Approximate values from a learned model for possibly hypothetical materials (not first-principles results).

[ML-HSE06] Al2MnS3Se (P1, No. 1): ion-clamped dielectric constant = 4.72